ML estimates for known or invented materials (not first-principles results)

When P63/mmc Pr(0001) on Fm-3m K2SiF6(110) is calculated with ML-r2SCAN+rVV10 (remark: this method failed a lab check), the work of separation is 0.4 J/m².

We ran ML-r2SCAN+rVV10 on the orthorhombic BaPdS2(110)/tetragonal Ca4As2O(001) interface (remark: this method failed a lab check) and found that its work of separation is 0.7 J/m².

When the tetragonal CdZnTe2(112) [zincblende (110)]/tetragonal CuGaSe2(101) interface is calculated with ML-r2SCAN+rVV10 (remark: this method failed a lab check), the work of separation is 0.4 J/m².

When the hexagonal CoSn(10-10)/orthorhombic BaB2Se6(001) interface is calculated with ML-r2SCAN+rVV10 (remark: this method failed a lab check), the work of separation is 1.2 J/m².

We ran ML-r2SCAN+rVV10 on I4/mcm Mo5Si3(110) on C2/m BaBiO3(111) (remark: this method failed a lab check) and found that its work of separation is 3.4 J/m².

We ran ML-r2SCAN+rVV10 on the cubic PdSb2(110)/rhombohedral Sb2Te2Se(0001) interface (remark: this method failed a lab check) and found that its work of separation is 0.5 J/m².

We ran ML-r2SCAN+rVV10 on the hexagonal Cr2AlC(0001)/orthorhombic MgSiN2(010) interface (remark: this method failed a lab check) and found that its work of separation is 2.9 J/m².

When the rhombohedral PtCoO2(0001)/tetragonal NbIr(101) interface, lattice match 4 is calculated with ML-r2SCAN+rVV10 (remark: this method failed a lab check), the work of separation is 6.4 J/m².

When the rhombohedral CaSnO3(0001)/tetragonal Cu2ZnGeSe4(001) interface is calculated with ML-r2SCAN+rVV10 (remark: this method failed a lab check), the work of separation is 0.8 J/m².

When the tetragonal PdS(101)/trigonal PtS2(0001) interface is calculated with ML-r2SCAN+rVV10 (remark: this method failed a lab check), the work of separation is 0.6 J/m².

When the hexagonal Na3As(0001)/monoclinic BiS2(10-1) interface is calculated with ML-r2SCAN+rVV10 (remark: this method failed a lab check), the work of separation is 0.9 J/m².

We ran ML-r2SCAN+rVV10 on the tetragonal MgGeAs2(001)/rhombohedral KPrTe2(10-14) interface (remark: this method failed a lab check) and found that its work of separation is 0.6 J/m².

We ran ML-r2SCAN+rVV10 on the cubic YNiBi(100)/rhombohedral RbLaO2(0001) interface (remark: this method failed a lab check) and found that its work of separation is 0.3 J/m².

When P21/m HfTe3(101) on Pbam Bi2Al4O9(010) is calculated with ML-r2SCAN+rVV10 (remark: this method failed a lab check), the work of separation is 0.2 J/m².

When Im-3m Na(100) on P4/nmm LaCuOS(102) is calculated with ML-r2SCAN+rVV10 (remark: this method failed a lab check), the work of separation is 0.6 J/m².

When the hexagonal Zr(0001)/orthorhombic BiInO3(110) interface is calculated with ML-r2SCAN+rVV10 (remark: this method failed a lab check), the work of separation is 4.5 J/m².